Calculated results with some random noise added

monoclinic HfO2 [P21/c], complex of a barium atom occupying a hafnium site and a Sn_Hf substitution | approximate HSE06 (remark: the host may rearrange around Ba_Hf–Sn_Hf(0); the host may rearrange around Ba_Hf(0)) | binding energy (positive if they attract) (Ba_Hf(0) + Sn_Hf(0) → Ba_Hf–Sn_Hf(0)): 0.38 eV